# Values estimated by a neural network for materials that may not exist (not simulated directly)

When F-43m NiMnSb(100) on Pnma SrSnO3(001) is calculated with ML-r2SCAN+rVV10, the shortest distance across is 1.8 Å.
When the VN (100)/AlInN$_2$ (100) [wurtzite (11-20)] interface, coincidence cell 2 is calculated with ML-r2SCAN+rVV10, the shortest distance across is 2.0 Å.
We ran ML-r2SCAN+rVV10 on the Ni$_3$B (010)/hexagonal GaN (11-20) interface and found that its shortest distance across is 1.9 Å.
We ran ML-r2SCAN+rVV10 on the tetragonal MoO$_2$ (100)/CaGeN$_2$ (001) interface and found that its shortest distance across is 1.8 Å.
When the PdCoO$_2$ (0001)/GeSe (001) interface is calculated with ML-r2SCAN+rVV10, the shortest distance across is 2.3 Å.
We ran ML-r2SCAN+rVV10 on the TiAl (001)/Ca$_4$Bi$_2$O (001) interface and found that its shortest distance across is 3.0 Å.
We ran ML-r2SCAN+rVV10 on the NaCl (100)/SrO (100) interface and found that its shortest distance across is 2.5 Å.
We ran ML-r2SCAN+rVV10 on the LiTl (110)/hexagonal CdSe (10-10) interface and found that its shortest distance across is 2.5 Å.
We ran ML-r2SCAN+rVV10 on the BP (100)/hexagonal MoTe$_2$ (0001) interface and found that its shortest distance across is 3.2 Å.
When the AlInAs$_2$ (001) [zincblende (100)]/Ca$_2$Al$_2$O$_5$ (010) interface is calculated with ML-r2SCAN+rVV10, the shortest distance across is 2.1 Å.
When F-43m BN(110) on R-3 CaSnF6(01-12) is calculated with ML-r2SCAN+rVV10, the shortest distance across is 1.5 Å.
We ran ML-r2SCAN+rVV10 on the TiSb$_2$ (101)/Ba$_2$In$_2$O$_5$ (100) interface and found that its shortest distance across is 1.8 Å.